Predictions of a model fitted to DFT:

At the ML-HSE06 level, LaGaWO6 (space group #146) shows a high-frequency dielectric constant of 4.4.
According to ML-r2SCAN and PBEsol+U, LiBaGa3N4 (space group P2/m) has a high-frequency dielectric constant of 6.5.
At the ML-r2SCAN level, LaTaTi2SO11 (space group #11) shows a r2SCAN-calculated ε_inf of 4.5.
According to ML-r2SCAN and HSE06, RbGa2TiSbO8 (space group #84) has a high-frequency dielectric constant of 3.5.